According to ML-HSE06 + SOC, the ZnSTe (Te fraction 0.3125)/Ge heterojunction on GaAs(001) (remark: this method failed a lab check) has a CBM of Ge relative to ZnS0.6875Te0.3125 of -0.15 eV.